YAlMo2N6 (#15) was studied in ML-r2SCAN meta-GGA, where its hole density of states mass equals 2.31 m_e.
Within ML-r²SCAN with HSE06 band edges, Li-site Pm in LiLaO2 (#122) (remark: further charges may be stable; 4f levels left out) is found to have a transition level below conduction band (0/-1) of 0.46 eV.
CaY6HfZn4Fe4 (#44) was studied in ML-r2SCAN meta-GGA, where its cohesive energy with spin-orbit coupling equals 3.62 eV/atom.
Within ML-r2SCAN meta-GGA, P2SeO7 (#205) (temp. 300 K) is found to have a four phonon percent of heat carrying phonons scattering of 26.0.
B4CuAl3O12 (#65) was studied in ML-r²SCAN shifted to the HSE06 gap, where its efficiency of an ideal solar cell 0.5 μm thick by direct absorption equals 12.2 %.
Within ML-r²SCAN+rVV10 and r²SCAN, Ba5Ti2As6 (Pbam) is found to have a strongest infrared line of 234 cm-1.
MnAg4Pt7Au6 (I4/mmm) was studied in ML-r²SCAN+rVV10, where its cohesive energy equals 4.57 eV/atom.
Within ML-r2SCAN meta-GGA, Sr6Al2In2Si2Sn5 (#139) is found to have a cohesive energy with spin-orbit coupling of 3.28 eV/atom.
HfIn8 (I4/mmm) was studied in ML-r2SCAN meta-GGA, where its elastic constant (C66) equals 9.5 GPa.
YNi4Sn2 (#140) was studied in ML-r2SCAN meta-GGA, where its interband ε2 (2 eV) equals 13.0.
Cu2MnSnS4 (copper manganese tin sulfide) (#31) was studied in ML-r2SCAN meta-GGA, where its hole polaron mass equals 1.11 m_e.
SnAg2(SO4)4 (#12) (temp. 300 K) was studied in ML-r2SCAN meta-GGA, where its median lifetime (heat carriers) equals 2.22 ps.
Within ML-r2SCAN meta-GGA, Rh2PtGe3 (#191) is found to have a least unscreened plasma energy over polarisations of 3.67 eV.
Within ML-r²SCAN+U+rVV10, CuPt3O6 (C2/m) is found to have a net moment of 0.001 μB per atom.
Within ML-r2SCAN meta-GGA, Mn3TiRh12 (#123) is found to have a spin polarisation of current of -1 %.
Within ML-r2SCAN meta-GGA, CoTa6Sr (#123) is found to have an absorption of a small sphere in water (700 to 1350 nm) of 4.38 μm²/μm³.
SrSnTe2 (#123) was studied in ML-HSE06 hybrid DFT, where its reflectance below the gap equals 0.383.
Within ML-r2SCAN meta-GGA, MnPt5Ag2 (I4/mmm) is found to have an elastic constant (C12) of 163 GPa.
Within ML-r²SCAN+rVV10, PbReF7 (P21/m) is found to have a lead of parallel spins over the best other order of -1 meV per magnetic atom.
Within ML-r2SCAN meta-GGA, La4IrAl (#216) is found to have a reflectance (650 nm) of 61.2 %.
Within ML-r2SCAN meta-GGA, V3Co (#223) is found to have a mean sound speed of 4.49 km/s.
Within ML-r²SCAN+rVV10 shifted to the HSE06 gap, P2H13PtC2O2 (#3) is found to have an efficiency of an ideal solar cell 0.5 μm thick by direct absorption of 1.2 %.
Within ML-r2SCAN meta-GGA, Ti5Pd3 (P3m1) is found to have an absorption of a small sphere in water (700 to 1350 nm) of 4.04 μm²/μm³.
Ti5AuSb3 (#193) was studied in ML-r2SCAN meta-GGA, where its elastic constant (C44) equals 59.1 GPa.
Mn2Co4NiGe5 (P-62m) was studied in ML-r2SCAN meta-GGA, where its reflectance (550 nm) equals 49.4 %.
Within ML-r2SCAN meta-GGA, Mg2Ag3TaO6 (C2/m) is found to have an estimated gap slope with log volume of -1.20 eV.
BaNiPtAl5 (#44) was studied in ML-r2SCAN meta-GGA, where its states at Fermi level equals 0.292 per eV per atom.
TaPt4In (#12) was studied in ML-r2SCAN meta-GGA (remark: probably metallic, and in good metals electrons carry most of the heat), where its minimum lattice thermal conductivity equals 0.673 W/(m K).
NaBa3TaS6 (#167) was studied in ML-r²SCAN+rVV10 and r²SCAN, where its hole polaron binding equals 106 meV.
Ge10Si3O26 (#136) was studied in ML-r2SCAN meta-GGA, where its estimated least direct gap equals 3.21 eV.
Within ML-r2SCAN meta-GGA, Sr2LaSc6Cu2Ru4 (#2) is found to have a rms Fermi velocity of 2.73 ×10⁵ m/s.
a CuTm2S4(311) slab (#227) (from the bulk band edges) was studied in ML-HSE06 hybrid DFT (remark: 4f levels left out), where its electron affinity equals 5.23 eV.